Surrogate-model predictions

[ML-predicted HSE06] InGaZnO4 in P2/m, P_O-Sr_Zn pair, an ordered alloy: binding energy when E_F lies at the valence band's top = 0.21 eV